Estimated by a model fitted to DFT

Crystal	Theory	Remark	Work of separation [J/m²]
film of NbB (010) [Cmcm] on Ta<sub>2</sub>C (0001) [P-3m1]	surrogate r2SCAN+rVV10	-	5.1
Fm-3m ScAs(100) on Pm-3m HoTl(111)	surrogate r2SCAN+rVV10	-	1.4
film of AlF<sub>3</sub> (0001) [R-3c] on CuBSe<sub>2</sub> (103) [I-42d]	surrogate r2SCAN+rVV10	-	0.6
P-3m1 Ag2F(10-10) on I41/amd NbBO4(100)	surrogate r2SCAN+rVV10	this method failed a lab check: work of separation	1.8
film of Pd (100) [Fm-3m] on BaMoO<sub>4</sub> (101) [I4<sub>1</sub>/a]	surrogate r2SCAN+rVV10	this method failed a lab check: work of separation	0.7
film of Y<sub>5</sub>Si<sub>3</sub> (10-10) [P6<sub>3</sub>/mcm] on Nb<sub>2</sub>GaC (0001) [P6<sub>3</sub>/mmc]	surrogate r2SCAN+rVV10	-	3.8
film of Ni (110) [Fm-3m] on BeSe (111)A [F-43m]	surrogate r2SCAN+rVV10	this method failed a lab check: work of separation	2
film of Mo (110) [Im-3m] on YSF (10-10) [P6<sub>3</sub>/mmc]	surrogate r2SCAN+rVV10	this method failed a lab check: work of separation	1.3